{"compound": "I4/mmm Ca4P2O(101) covered by R-3m SnSb2Te4(0001)", "method": "ML-r2SCAN+rVV10 with HSE06 band edges", "band offset VBM(film) − VBM(substrate) [eV]": 0.2}
{"compound": "I-42d CuInSe2(110) covered by Pbam Pb3O4(100)", "method": "ML-r2SCAN+rVV10 with HSE06 band edges", "band offset VBM(film) − VBM(substrate) [eV]": -1.1}
{"compound": "Fm-3m K2Te(110) on Fm-3m ZrO2(110)", "method": "ML-r2SCAN+rVV10 with HSE06 band edges", "band offset VBM(film) − VBM(substrate) [eV]": 1.9}
{"compound": "Fm-3m MgO(100) covered by I-42d MgSiAs2(001)", "method": "ML-r2SCAN+rVV10 with HSE06 band edges", "band offset VBM(film) − VBM(substrate) [eV]": 1.2}
{"compound": "R-3m Bi2Te2Se(0001) covered by Ia-3 In2O3(100)", "method": "ML-r2SCAN+rVV10 with HSE06 band edges", "band offset VBM(film) − VBM(substrate) [eV]": -2.2}
{"compound": "I4/mmm Ba2HfS4(001) on Immm K2PtS2(001)", "method": "ML-r2SCAN+rVV10 with HSE06 band edges", "band offset VBM(film) − VBM(substrate) [eV]": -1.0}
{"compound": "Pnma LaScO3(100) covered by Fm-3m LiBr(110)", "method": "ML-r2SCAN+rVV10 with HSE06 band edges", "band offset VBM(film) − VBM(substrate) [eV]": 0.0}
{"compound": "Pnma LaAsTe(001) covered by P-3m1 La2O2S(0001)", "method": "ML-r2SCAN+rVV10 with HSE06 band edges", "band offset VBM(film) − VBM(substrate) [eV]": -2.4}
{"compound": "R-3m MgAl2Se4(0001) on I-42d CdSnP2(110)", "method": "ML-r2SCAN+rVV10 with HSE06 band edges", "band offset VBM(film) − VBM(substrate) [eV]": 0.0}
{"compound": "P63mc AlN(11-20) on I-42d CuBSe2(110)", "method": "ML-r2SCAN+rVV10 with HSE06 band edges", "band offset VBM(film) − VBM(substrate) [eV]": -2.0}
{"compound": "Fm-3m CeO2(111) covered by Fm-3m BaO(100)", "method": "ML-r2SCAN+rVV10 with HSE06 band edges", "band offset VBM(film) − VBM(substrate) [eV]": 1.9}
{"compound": "R-3m GeSb2Te4(0001) covered by P-3m1 SrMg2Sb2(10-11)", "method": "ML-r2SCAN+rVV10 with HSE06 band edges", "band offset VBM(film) − VBM(substrate) [eV]": 0.5}